# ML estimates for materials that may not exist (not calculations)

- hexagonal CsNiBr3 (caesium nickel bromide) (space group #194): ML-r2SCAN+U+rVV10 bulk modulus B 19.9 GPa
- hexagonal MgCd4O5 (space group #187): ML-r2SCAN bulk modulus B 126 GPa
- tetragonal Y6Sc2Mg (space group #136): ML-r2SCAN bulk modulus B 41.8 GPa
- TlSc4Te7 (space group P-3m1): ML-r2SCAN bulk modulus B 22.8 GPa
- trigonal CuIn3Si2 (space group #164): ML-r2SCAN bulk modulus B 64 GPa
- hexagonal Y2MgCrC2N2 (space group #194): ML-PBEsol bulk modulus B 164 GPa
- SrIr4Zn8 (space group I4/mmm): ML-r2SCAN bulk modulus B 135 GPa
- Ag2BeSnSe4 (space group I-42m): ML-r2SCAN+rVV10 bulk modulus B 59 GPa